# Surrogate-model predictions for possibly hypothetical materials

crystal	space group	case	method	remark	result
KMoH2Cl8	P-1	-	ML-HSE06 hybrid DFT	-	estimated band gap 1.4 eV
Ag3Ni4	R-3m	one silver and one nickel atom with their lattice sites swapped, charge: 0	ML-r2SCAN+rVV10	-	energy to exchange two nearby atoms 0.0 eV
In2O4Zn	Pnma	at a temperature of 300 K	ML-r2SCAN meta-GGA	-	isotopically pure lattice thermal conductivity 8 W/(m K)
K(110)–quartz-structured GeO2(0001) interface	-	-	ML-r2SCAN+rVV10	this method failed a lab check	work of separation 0.8 J/m²
amorphous Ni79La21 oxide	-	-	ML-r2SCAN with HSE06's shift	a learned potential made the glass; this method failed a lab check	estimated Tauc gap 3.9 eV
film of Zn3P2(001) (P42/nmc) on PbS(100) (Fm-3m), lattice match 3	-	-	ML-r2SCAN+rVV10 with HSE06 band edges	-	valence offset (film less substrate) 0.7 eV
a-(In2O3)0.325(PbO)0.556(SnO2)0.119	-	-	ML-r2SCAN with HSE06's shift	a learned potential made the glass; this method failed a lab check	estimated Tauc gap 2.5 eV
OsPtSb2Zr2	I-42d	-	ML-r2SCAN meta-GGA	-	estimated band gap 1.3 eV
stack with a mixed oxide of neodymium (50%) and scandium (50%) between amorphous SiO2 and amorphous HfO2 at a coverage of 3.6×10¹⁴ cations/cm²	-	-	ML-r2SCAN meta-GGA	a learned potential made the glass; this method failed a lab check; the HfO2 is largely crystalline	threshold shift -0.38 V
C11H9N5O8	Cm	-	ML-r2SCAN+rVV10	-	formation energy -0.2 eV per atom
a-Sb56S44	-	-	ML-r2SCAN+rVV10	a learned potential made the glass	formation energy -0.1 eV/atom
GaSn7Tl	P-43m	(211) facet	ML-r2SCAN+rVV10	-	work function 4.3 eV
Mn dissolved in Pt at 800 K	-	-	ML-r2SCAN meta-GGA	-	free energy of segregation to grain boundaries 0.1 eV
CoGaAlS4	P4122	(001) surface, from the bulk band edges	ML-r2SCAN meta-GGA	-	ionization energy 5.9 eV
amorphous Al58Si42 oxynitride with 10% N	-	-	ML-HSE06 hybrid DFT	a learned potential made the glass	estimated gap with tail states 4.8 eV
Pm-3m Ca3BiN(110) on F-43m TiCoSb(110)	-	-	ML-r2SCAN+rVV10 with HSE06 band edges	-	valence offset (film less substrate) 0.5 eV
B28Cl3Nd3O5	P4/nmm	-	ML-r2SCAN meta-GGA	-	formation energy -1.1 eV per atom
TlSn2ScF8	P-1	-	ML-HSE06 hybrid DFT	-	estimated band gap 4.4 eV
La2O9Si3	P63/mcm	-	ML-HSE06 hybrid DFT	-	estimated band gap 6.0 eV
Ag2Ca3Sn	P-3m1	-	ML-r2SCAN meta-GGA	-	shear modulus 24 GPa
C4H8ClN3O	P21/c	Ir on Cl's site, in the growth that favours it most	ML-r2SCAN with HSE06 band edges	further charges may be stable	formation energy with Fermi level in mid gap 4.3 eV
Pnma IrSi(010) on P4/nmm SrHCl(001)	-	-	ML-r2SCAN+rVV10 with HSE06 band edges	this method failed a lab check	electron barrier 2.5 eV
AgGaS3Zn	C2221	Mn atom occupying a Ga lattice site (Mn_Ga)	ML-HSE06 hybrid DFT	further charges may be stable	transition level above valence band (+1/0) 0.0 eV
WSe2(0001) (P63/mmc) with a Ca2Ge(100) (Pnma) overlayer	-	-	ML-r2SCAN+rVV10	this method failed a lab check	work of separation 0.6 J/m²